Surrogate-model predictions

wurtzite AlN [P6_3mc], nickel–zirconium defect pair (Ni(Al)–Zr(Al)) by ML-HSE06 (remark: shallow levels aren't counted) => (-/2-) CTL above the VBM 5.08 eV